Formula; Symmetry; Method; Remark; Result
AuBiOSe; P21; ML-DFT (r2SCAN); -; predicted band gap 1.36 eV
GaP/AlxGa1−xAs (x = 0.75) heterojunction on GaAs(110); -; ML-HSE06 + SOC; this method failed a lab check; electron barrier from the first layer into the second 0.12 eV